Formula	Symmetry	Case	Method	Remark	Result
bcc V	-	dilute Lu impurity	ML-r²SCAN	-	impurity solution energy relative to its pure element 2.03 eV
PtSn4	Ccce, no. 68	-	ML-r²SCAN	without LO-TO splitting	maximum zone-center phonon frequency (no LO-TO splitting) 161 cm⁻¹
a-Ta-Si-Hf-O (cation ratio Ta:Si:Hf = 42:37:21)	-	-	ML-r²SCAN	a learned potential made the glass	zero-frequency dielectric constant 10.5
Cu3Ta7O19	C2, no. 5	-	ML-HSE06	-	estimated E_gap 2.72 eV
Na5InBr6	Cmce, no. 64	-	ML-r2SCAN+rVV10	-	enthalpy of formation -1.59 eV atom⁻¹
amorphous silicon-tellurium-selenium (37 at.% Si, 56 at.% Te and 7 at.% Se)	-	-	ML-r2SCAN+rVV10	a learned potential made the glass	elastic modulus 17.8 GPa
GaCoCuPb	Amm2, no. 38	-	ML-r2SCAN+rVV10	-	estimated E_gap 0.00 eV
K2CeTe3O12	R-3m, no. 166	potassium antisite on the cerium site, in the growth that favours it most	ML-r2SCAN with HSE06 band edges	further charges may be stable	defect formation energy at mid-gap 4.93 eV
Ge0.4Hf0.6O2 deposited on GaN	-	-	ML-r2SCAN with hybrid band edges	a learned potential made the glass; this method failed a lab check	conduction band discontinuity (Hf0.6Ge0.4O2 relative to GaN) 1.71 eV
SrAl2O4	P6_322, no. 182	-	ML-r²SCAN	-	high-frequency dielectric constant 2.76
LaMg4Sn2	P4_2/mnm, no. 136	-	ML-r²SCAN	-	enthalpy of formation -0.40 eV atom⁻¹
CrMn5	Cmmm, no. 65	-	ML-r2SCAN, quasi-harmonic to first order	-	r²SCAN orientation-averaged coefficient of linear thermal expansion at room temperature 16.5 ×10⁻⁶ K⁻¹
Ti8GaSb8Pt7	F-43m, no. 216	temperature: 300	ML-r²SCAN	-	average lattice thermal conductivity κL at room temperature without isotope scattering (Boltzmann transport equation, r2SCAN) 9.0 W/mK
TaIrGe	F-43m	-	ML-r²SCAN	-	effective mass of holes 0.71 m_0
LiSrYS3	C2/m, no. 12	-	ML-r²SCAN	-	estimated E_gap 2.08 eV
amorphous germanium-silicon-selenium (38 at.% Ge, 20 at.% Si and 42 at.% Se)	-	-	an ML model of a learned potential	-	density (d) 4.08 g/cc
SnSe2 monolayer in contact with Sb(01-12)	-	-	ML-r2SCAN+rVV10	-	unrelaxed separation energy per unit area 0.38 J/m^2
KLiZnP2O7	Pmc2_1, no. 26	-	ML-r²SCAN	-	estimated E_gap 5.08 eV
Ga0.8125In0.1875Sb/In0.9375Al0.0625As0.9375Sb0.0625 heterojunction on GaSb(001)	-	-	ML-HSE06 + spin-orbit coupling	this method failed a lab check	valence-band edge of In0.1875Ga0.8125Sb above that of In0.9375Al0.0625As0.9375Sb0.0625 0.60 eV
RbNa4LaMg2Po6	Cmcm, no. 63	-	ML-r2SCAN+rVV10	-	effective mass of holes 0.88 m_0
a-Al-Sr-Si-O (cation ratio Al:Sr:Si = 64:25:11)	-	-	ML-r2SCAN with HSE06's shift	a learned potential made the glass; this method failed a lab check	estimated E_Tauc 5.55 eV
Y2Mn3FeSi4	P-4m2, no. 115	-	ML-r²SCAN	-	modulus of elasticity in shear 76 GPa
Lu2BeNb4O14	C2/m	-	ML-PBE0	-	high-frequency dielectric constant 4.33
AlSb(111)B/MgF2(110)	-	-	ML-r2SCAN+rVV10 with HSE06 band edges	-	valence-band edge of AlSb above that of MgF2 6.72 eV